Machine-learning estimates, not calculations

ML-predicted HSE06 hybrid DFT predicts that Ag on Ge's site next to Sn on Ge's site in diamond-cubic Ge in Fd-3m has an association energy ((Ag_Ge–Sn_Ge)′ formed from Ag_Ge′ + Sn_Ge×, positive if bound) of 0.17 eV. ML-HSE06 hybrid DFT predicts that Ag on C's site next to Al on Si's site in 4H-SiC in P63mc has an association energy ((Ag_C–Al_Si)× formed from Ag_C• + Al_Si′, positive if bound) of 1.15 eV. ML-predicted HSE06 hybrid DFT gives the As–Sr complex (As_Zr–Sr_Zr) in monoclinic ZrO₂ an association energy ((As_Zr–Sr_Zr)• formed from As_Zr• + Sr_Zr×, positive if bound) of 0.98 eV. estimated HSE06 hybrid DFT gives substitutional In next to a vanadium interstitial defect in diamond cubic Si in Fd3̄m an association energy ((In_Si–vanadiumᵢ)• formed from In_Si′ + vanadiumᵢ••, positive if bound) of 1.12 eV. estimated HSE06 hybrid DFT gives the Na–Se complex (Na_Zn–Se_O) in wurtzite ZnO an association energy ((Na_Zn–Se_O)• formed from Na_Zn′ + Se_O••, positive if bound) of 1.55 eV. ML-estimated HSE06 hybrid DFT predicts that the Sr–H complex (Sr_Ge–Hᵢ) in rutile GeO₂ in P4₂/mnm has an association energy ((Sr_Ge–Hᵢ)′ formed from Sr_Ge′′ + Hᵢ•, positive if bound) of 1.34 eV. ML-HSE06 hybrid DFT gives the As–Na complex (As_Se–Naᵢ) in zinc-blende ZnSe in F4̄3m an association energy (E_F at the VBM, positive if bound) of 0 eV. estimated HSE06 hybrid DFT gives the Cu–La complex (Cu_Hf–La_Hf) in monoclinic HfO₂ in P2₁/c an association energy (neutral defects, positive if bound) of 1.47 eV. ML-predicted HSE06 hybrid DFT gives the Ta–In complex (Ta_In–Inᵢ) in ZB InP an association energy (E_F at the CBM, positive if bound) of 0.84 eV. estimated HSE06 hybrid DFT predicts that Mo on Si's site next to Y on Zr's site in ZrSiO4 in I41/amd has an association energy ((Mo_Si–Y_Zr)′′ formed from Mo_Si′ + Y_Zr′, positive if bound) of -0.12 eV. ML-HSE06 hybrid DFT predicts that the Hf–Cu complex (Hf_La–Cuᵢ) in A-La₂O₃ has an association energy ((Hf_La–Cuᵢ)× formed from Hf_La• + Cuᵢ′, positive if bound) of 0.73 eV. surrogate HSE06 hybrid DFT predicts that the Cl–Sn complex (Cl_As–Sn_In) in CuAu-I ordered InGaAs₂ in P4̄m2 (atomically ordered alloy) has an association energy ((Cl_As–Sn_In)••• formed from Cl_As•• + Sn_In•, positive if bound) of -0.78 eV. ML-predicted HSE06 hybrid DFT predicts that the F–Re complex (F_O–Re_Mg) in rock-salt MgO has an association energy ((F_O–Re_Mg)• formed from F_O• + Re_Mg×, positive if bound) of 0.17 eV. ML-predicted HSE06 hybrid DFT predicts that La on Ga's site next to Te on N's site in wurtzite GaN in P63mc has an association energy (E_F at midgap, positive if bound) of 0.11 eV. surrogate HSE06 hybrid DFT gives the Li–N complex (Liᵢ–Nᵢ) in cubic GaAs an association energy ((Liᵢ–Nᵢ)• formed from Liᵢ• + Nᵢ×, positive if bound) of 0.38 eV. surrogate HSE06 hybrid DFT predicts that the Sb–Mn complex (Sb_Si–Mnᵢ) in zinc-blende SiGe (atomically ordered alloy) has an association energy ((Sb_Si–Mnᵢ)× formed from Sb_Si• + Mnᵢ× + e⁻, positive if bound) of 0.26 eV. ML-HSE06 hybrid DFT gives the Br–N complex (Br_O–N_O) in θ-Al₂O₃ in C2/m an association energy ((Br_O–N_O)••• formed from Br_O• + N_O••, positive if bound) of -0.4 eV. ML-HSE06 hybrid DFT predicts that the Ta–Fe complex (Ta_In–Feᵢ) in monoclinic InGaZnO₄ in P2/m (atomically ordered alloy) has an association energy ((Ta_In–Feᵢ)•• formed from Ta_In•• + Feᵢ×, positive if bound) of 0.14 eV. ML-predicted HSE06 hybrid DFT predicts that the Ag–Re complex (Ag_Si–Re_Hf) in zircon-type HfSiO₄ has an association energy ((Ag_Si–Re_Hf)× formed from Ag_Si′′ + Re_Hf••, positive if bound) of 2.62 eV. ML-predicted HSE06 hybrid DFT predicts that the In–La complex (In_Hf–La_Hf) in monoclinic HfZrO₄ in Pc (atomically ordered alloy) has an association energy (E_F at the CBM, positive if bound) of -0.11 eV. ML-estimated HSE06 hybrid DFT gives the Nb–W complex (Nb_Zn–W_Zn) in cubic ZnTe an association energy ((Nb_Zn–W_Zn)• formed from Nb_Zn• + W_Zn×, positive if bound) of 0.21 eV. estimated HSE06 hybrid DFT gives La on W's site next to S on W's site in 2H-WS2 in P63/mmc an association energy ((La_W–S_W)′′ formed from La_W′′ + S_W×, positive if bound) of 0.94 eV. ML-predicted HSE06 hybrid DFT gives the B–F complex (B_Ti–F_O) in rutile TiO₂ in P4₂/mnm an association energy (neutral defects, positive if bound) of 2.91 eV. surrogate HSE06 hybrid DFT predicts that the As–Mg complex (As_Ga–Mg_Ga) in monoclinic Ga₂O₃ has an association energy ((As_Ga–Mg_Ga)• formed from As_Ga•• + Mg_Ga′, positive if bound) of 0.97 eV.